Surrogate-model predictions

a tetragonal FePt(001)/rhombohedral MoS₂(0001) stack was studied in estimated r2SCAN+rVV10 (remark: this method failed a lab check: work of separation), where its work of separation equals 1.8 J/m².
Within estimated r2SCAN+rVV10, an α-Mg₃Sb₂(0001)/cubic InSb(111)A stack is found to have a work of separation of 0.89 J/m².